Estimated by a model fitted to DFT

ML-r2SCAN gives the interstitial Zr atom with charge +2 in Y3Al5O12 (garnet) a diffusion barrier of 1.34 eV.
ML-predicted HSE06 gives the Cr interstitial [+3] in LaAlO3 [R-3c] (rhombohedral) a rate-limiting migration barrier of 2.28 eV.